Rough figures, taken from calculations and perturbed at random.

For a NbGe2/ZnO (000-1) Schottky junction (remark: this method failed its lab check), the approximate r2SCAN with HSE06 band edges p-type SBH is 2.00 eV.
What does approximate HSE06 give for the (+1/0) defect level above the top of the valence band of a Ca vacancy in calcium fluoride (Fm-3m) (remark: the host may rearrange around v_Ca(+1); a lower state of v_Ca(+1) may be missing; the host may rearrange around v_Ca(0))? about 1.06 eV.
For a system consisting of SnSe2 on Mo0.5W0.5Te2 (remark: unreliable, as it has next to no gap; this method failed a lab check: barrier for holes), the approximate r2SCAN+rVV10 with HSE06 band edges VBO (Mo0.5W0.5Te2 relative to SnSe2) is 1.16 eV.
If you need the E_bind (isolated defects minus complex) for neutral defects for the Al–vacancy pair in carbon (Fd-3m), approximate HSE06 gives 7.68 eV.
The approximate HSE06 (-1/-2) defect level above the top of the valence band for Be on B's site next to Be on B's site in cubic BAs (F-43m) is about 0.18 eV.
Going by approximate HSE06, the (0/-1) defect level above the top of the valence band for a defect pair of a Li-for-Zn substitution and a Li-for-Zn substitution in IGZO (P2/m, ordered arrangement of the alloy atoms) (remark: the host may rearrange around Li_Zn–Li_Zn(0)) should be about 0.5 eV.
We report the approximate HSE06 E_bind (isolated defects minus complex) for neutral defects for a defect pair of a N-for-O substitution and a N-for-O substitution in baddeleyite (zirconia) as about 2.14 eV.
For Sb_i diffusion in garnet YAG (q=-1) (remark: In r2SCAN a form with the displaced host atom further from the guest, or the host further rearranged, lies up to 0.4 eV below the lowest compact form; The lowest form's or the saddle's largest moves, in the smaller cell and then in HSE06, add up to over 0.8 Å, so HSE06's value is less sure), the migration energy (Em) for three-dimensional transport expected from approximate HSE06 is about 0.30 eV.
The approximate HSE06 + spin-orbit coupling functional places the VBO (AlSb relative to In0.1875Al0.8125As0.3125Sb0.6875) for AlSb/In0.1875Al0.8125As0.3125Sb0.6875, strained to InAs (110) at 0.0 eV.
Property: CBO (TiCoSb relative to Cu2CdSiTe4); system: F-43m TiCoSb (110) on an I-42m Cu2CdSiTe4 (001) substrate; approximate r2SCAN+rVV10 with HSE06 band edges value: about 0.09 eV.
The approximate r2SCAN shift in band alignment of Si0.75Ge0.25 with respect to silicon for C_Ge or C_Si at the Si0.75Ge0.25/Si(110) interface (at a coverage of 0.6 × 10¹⁴ atoms cm⁻²) (remark: the alloy is an ordered stand-in) is about 0.00 eV.
Here the E_bind (isolated defects minus complex) for neutral defects for C on O's site next to Si on Hf's site in HfZrO4 (Pc, an ordered alloy) is given by approximate HSE06 as 2.0 eV.
The approximate r2SCAN value of the energy of the highest saddle point for an impurity jump for vacancy-assisted diffusion of substitutional F on O sites in wurtzite zinc oxide (q=+3) (remark: The guest and the vacancy have formal charges of one sign, so they may repel, and be kept together only by the definition; The lowest form's or the saddle's largest moves, in the smaller cell and then in HSE06, add up to over 0.8 Å, so HSE06's value is less sure) is about 0.89 eV.
We report the approximate r2SCAN shift in band alignment of GaP with respect to silicon for O as an interstitial at the interface of GaP on Si(001) (1.69×10¹⁴ per cm²) as 0.05 eV.
With approximate r2SCAN, the grain boundary segregation free energy for Ta with Zn in solid solution (800 K) is about -1.13 eV.
The approximate r2SCAN+rVV10 with HSE06 band edges result for the VBO (Bi2Se3 relative to CaI2) of CaI2 on Bi2Se3 (remark: this method failed a lab check: barrier for holes) is about 1.1 eV.
If you need the lowest calculated energy vs. the NN pair (charge -2, separation 4.7 Å) for a defect pair of a N-for-As substitution and a Cu-for-Ga substitution in cubic gallium arsenide, approximate r2SCAN gives about 0.3 eV.
The approximate r2SCAN number for the dopant segregation energy (interface minus Si bulk) of Na as an interstitial at the interface of Si0.5Ge0.5 on Si(110) (1.19×10¹⁴ per cm²) (remark: the alloy is an ordered stand-in) is -0.26 eV.
